Estimated by a model fitted to DFT

crystal; method; work of separation W_sep [J/m2]
film of MnO2(101) on BiNbO4(110); ML-estimated r2SCAN+rVV10; 1.6